Formula & Space group & System & Method & Remark & Result \\
\hline
CaRh3Ga2 & P6/mmm & - & ML-r2SCAN meta-GGA & - & K_0 142 GPa \\
SrGaSbO & #186 & for T = 300 K & ML-r2SCAN meta-GGA & - & lattice contribution to thermal conductivity in the isotopically pure limit 6.4 W/(m·K) \\
Sb2O(SO4) & #114 & (110)-oriented surface & ML-r2SCAN meta-GGA & - & ionization potential (IP) 6.64 eV \\
Sn3TeS2 & #156 & (11-20)-oriented surface, from the bulk band edges & ML-r²SCAN+rVV10 & - & ionization potential (IP) 4.37 eV \\
ThCr6Pd6 & Immm & - & ML-r2SCAN meta-GGA & - & estimated energy gap 0.00 eV \\
non-crystalline Fe0.74P0.26 & - & - & ML-r2SCAN meta-GGA & a learned potential made the glass & ΔE_form -0.16 eV/atom \\
Ba2Ra4Ag3I3O18 & #2 & (110)-oriented surface & ML-r2SCAN meta-GGA & - & ionization potential (IP) 4.18 eV \\
cesium strontium fluoride & #62 & - & ML-r2SCAN meta-GGA & - & rigidity modulus 15.8 GPa \\
Sc4Ru5Sn & P4/mmm & - & ML-r2SCAN meta-GGA & - & estimated energy gap 0.00 eV \\
Al0.6875Ga0.3125As/InAs0.25P0.75 (substrate: InP(001)) & - & - & ML-HSE06 + spin-orbit coupling & this method failed a lab check & conduction band lineup (InAs0.25P0.75 measured from Al0.6875Ga0.3125As) -0.55 eV \\
EuGa2Pb3I3Br8 & #160 & - & ML-r²SCAN+rVV10 & - & estimated energy gap 0.72 eV \\
CuI (10-10) (P63mc)/InGaP2 (001) (P-4m2) [zincblende (100)] heterojunction & - & - & ML-r²SCAN+rVV10 with HSE06 band edges & - & valence band lineup (CuI measured from InGaP2) 0.12 eV \\
LiAlSeO4 & #62 & antisite Al on the Li sublattice (Al_Li) & ML-r²SCAN with HSE06 band edges & further charges may be stable & acceptor level (-1/0) above E_v 4.44 eV \\
In0.64Zn0.19W0.17O1.66 glass & - & - & ML-r²SCAN+rVV10 & a learned potential made the glass & density ρ 6.82 g cm⁻³ \\
Cu2HgSiTe2Se2 & #5 & substitutional Li on the Hg site (Li_Hg) & ML-r²SCAN+rVV10 with HSE06 band edges & further charges may be stable & acceptor level (-1/0) above E_v 0.03 eV \\
Co2Te3O8 & C2/c & - & ML-HSE06 hybrid DFT & - & ΔH_f -1.13 eV/atom \\
NaLa2HO3 & #71 & - & ML-r2SCAN meta-GGA & - & clamped-ion dielectric permittivity ε(∞) 4.43 \\
Sr2Ni3Gd9 & #166 & - & ML-r2SCAN meta-GGA & - & ω_p 1.69 eV \\
K7SnPbBrCl10 & #2 & - & ML-r²SCAN+rVV10 & - & ΔH_f -1.98 eV/atom \\
PbF2 (110) (Fm-3m)/AgInTe2 (110) (I-42d) heterojunction & - & - & ML-r²SCAN+rVV10 with HSE06 band edges & - & valence band lineup (PbF2 measured from AgInTe2) -2.87 eV \\
Si0.12As0.18Se0.38S0.32 glass & - & - & an ML model of a learned potential & - & density ρ 3.11 g cm⁻³ \\
LaZr2Pt & #86 & - & ML-r2SCAN meta-GGA & - & ω_p 2.22 eV \\
P63/mcm Zr5Al3C(10-10) on Fd-3m Si(100) & - & - & ML-r²SCAN+rVV10 with HSE06 band edges & this method failed a lab check & electron injection barrier 0.43 eV \\
Au3CoRh4 & #139 & - & ML-r2SCAN meta-GGA & - & ω_p 5.05 eV \\
YTe3O6 & #81 & - & ML-r2SCAN meta-GGA & - & rigidity modulus 24.6 GPa \\
CaLaZn2 & #225 & - & ML-r2SCAN meta-GGA & - & rigidity modulus 27.7 GPa \\
MnAg2As3 & #1 & - & ML-r²SCAN, quasi-harmonic to first order & - & r²SCAN orientation-averaged coefficient of linear thermal expansion at 300 K 17.2 ppm/°C \\
Ba3In2O6 & #139 & Ba vacancy (V_Ba) diffusion, ion charge: 2, path: the easiest & ML-HSE06 on a learned potential's paths & - & activation barrier for hopping 1.14 eV \\
Si0.69Y0.31O1.84 glass & - & - & ML-r2SCAN meta-GGA & a learned potential made the glass & static relative permittivity 7.7 \\
Sr3CaMg & #12 & (20-1)-oriented surface & ML-r2SCAN meta-GGA & - & surface energy 0.43 J/m^2 \\
Mg9As2PN3 & #123 & - & ML-r2SCAN meta-GGA & - & rigidity modulus 79 GPa \\
Nb3WC4 & #166 & - & ML-DFT (PBEsol) & - & estimated energy gap 0.00 eV \\